Properties predicted by machine learning for real and hypothetical materials (not first-principles results):

Within ML-hybrid DFT (HSE06), Cr$_{2}$In$_{2}$PdF$_{12}$ [P2/m, No. 10] is found to have an estimated smallest direct band-gap energy E$_{g}$,dir of 2.81 eV.
Within ML-DFT (r2SCAN), In3MnF6 [Fmmm] is found to have an estimated smallest direct band-gap energy E$_{g}$,dir of 1.16 eV.
Within ML-r2SCAN+U, GdGaGeO$_{5}$ [Pbam, No. 55] is found to have an estimated smallest direct band-gap energy E$_{g}$,dir of 3.96 eV.
CsCrSe2 [R3m] was studied in ML-DFT (r2SCAN), where its estimated smallest direct band-gap energy E$_{g}$,dir equals 1.49 eV.
SnV3S8 [Cm] was studied in ML-hybrid DFT (HSE06), where its estimated smallest direct band-gap energy E$_{g}$,dir equals 1.03 eV.
Within ML-DFT (r2SCAN), Ca$_{2}$Mn$_{3}$O$_{5}$ [P4/n, No. 85] is found to have an estimated smallest direct band-gap energy E$_{g}$,dir of 1.55 eV.
Sr$_{2}$TiSi$_{2}$O$_{8}$ [P4bm, No. 100] was studied in ML-GW (G0W0@r2SCAN), where its estimated smallest direct band-gap energy E$_{g}$,dir equals 7.19 eV.
Cs2Bi2US6 [C2/m] was studied in ML-r2SCAN+rVV10, where its estimated smallest direct band-gap energy E$_{g}$,dir equals 1.01 eV.
C$_{16}$H$_{24}$Se$_{2}$O$_{8}$ [P$\bar{1}$, No. 2] was studied in ML-r2SCAN+rVV10, where its estimated smallest direct band-gap energy E$_{g}$,dir equals 3.81 eV.
Na$_{2}$CaPdPbBr$_{7}$Cl [P$\bar{1}$, No. 2] was studied in ML-r2SCAN+rVV10, where its estimated smallest direct band-gap energy E$_{g}$,dir equals 1.32 eV.
Within ML-r2SCAN+rVV10, UCu2Tl2S4 [C2/m] is found to have an estimated smallest direct band-gap energy E$_{g}$,dir of 0.54 eV.
Within ML-hybrid DFT (HSE06), wadeite-type K$_{2}$TiSi$_{3}$O$_{9}$ is found to have an estimated smallest direct band-gap energy E$_{g}$,dir of 5.21 eV.
Within ML-hybrid DFT (HSE06), MgZnGa2InAs3S2 [R3m] is found to have an estimated smallest direct band-gap energy E$_{g}$,dir of 1.27 eV.
Within ML-hybrid DFT (HSE06), AgSc3GeSe7 [P63] is found to have an estimated smallest direct band-gap energy E$_{g}$,dir of 1.97 eV.
Within ML-DFT (r2SCAN), Ir4Sb9As3 [R3] is found to have an estimated smallest direct band-gap energy E$_{g}$,dir of 0.69 eV.
Within ML-r2SCANh, Tl$_{4}$ZrO$_{4}$ [P$\bar{1}$, No. 2] is found to have an estimated smallest direct band-gap energy E$_{g}$,dir of 2.60 eV.
Nb$_{3}$V$_{3}$In$_{2}$O$_{16}$ [Pnnm, No. 58] was studied in ML-DFT (r2SCAN), where its estimated smallest direct band-gap energy E$_{g}$,dir equals 0.73 eV.
Within ML-r2SCAN+rVV10, C$_{18}$H$_{14}$N$_{2}$O$_{4}$Ni [C2/c, No. 15] is found to have an estimated smallest direct band-gap energy E$_{g}$,dir of 2.17 eV.
Within ML-hybrid DFT (HSE06), Sr$_{6}$AsP$_{2}$N [P2$_{1}$/c, No. 14] is found to have an estimated smallest direct band-gap energy E$_{g}$,dir of 1.53 eV.
Within ML-hybrid DFT (HSE06), RbYbSb [P4/nmm, No. 129] is found to have an estimated smallest direct band-gap energy E$_{g}$,dir of 1.61 eV.
Within ML-hybrid DFT (HSE06), Ba$_{3}$ZrO$_{5}$ [P$\bar{1}$, No. 2] is found to have an estimated smallest direct band-gap energy E$_{g}$,dir of 4.40 eV.
Ni$_{2}$FeTa$_{2}$O$_{8}$ [C2/c, No. 15] was studied in ML-hybrid DFT (HSE06), where its estimated smallest direct band-gap energy E$_{g}$,dir equals 2.94 eV.
La$_{2}$RuS$_{7}$ [P2$_{1}$, No. 4] was studied in ML-r2SCAN+rVV10, where its estimated smallest direct band-gap energy E$_{g}$,dir equals 1.07 eV.
Within ML-hybrid DFT (HSE06), Ag2GaBO4 [Pmn21] is found to have an estimated smallest direct band-gap energy E$_{g}$,dir of 2.21 eV.
Li2CeI6 [R-3] was studied in ML-r2SCAN+rVV10, where its estimated smallest direct band-gap energy E$_{g}$,dir equals 1.10 eV.
C12H12N4O2S [P-1] was studied in ML-hybrid DFT (HSE06), where its estimated smallest direct band-gap energy E$_{g}$,dir equals 3.60 eV.
K$_{3}$MoN$_{3}$ [Cmcm, No. 63] was studied in ML-DFT (r2SCAN), where its estimated smallest direct band-gap energy E$_{g}$,dir equals 1.50 eV.
Within ML-r2SCAN+U, Mn2P2O7 [C2/m] is found to have an estimated smallest direct band-gap energy E$_{g}$,dir of 4.49 eV.
La$_{3}$CF$_{5}$ [C2/c, No. 15] was studied in ML-DFT (r2SCAN), where its estimated smallest direct band-gap energy E$_{g}$,dir equals 2.69 eV.
Within ML-r2SCAN+rVV10, TlAtCl$_{4}$ [I4/mcm, No. 140] is found to have an estimated smallest direct band-gap energy E$_{g}$,dir of 2.15 eV.
Within ML-hybrid DFT (HSE06), NaVPb$_{2}$Se$_{3}$O$_{11}$ [P2$_{1}$/c, No. 14] is found to have an estimated smallest direct band-gap energy E$_{g}$,dir of 3.52 eV.
Within ML-hybrid DFT (HSE06), FrRb$_{2}$I$_{3}$ [P$\bar{3}$m1, No. 164] is found to have an estimated smallest direct band-gap energy E$_{g}$,dir of 4.78 eV.